ML-r2SCAN meta-GGA gives La2Ti4Al3 (Cmce) a free-carrier plasma frequency of 1.58 eV.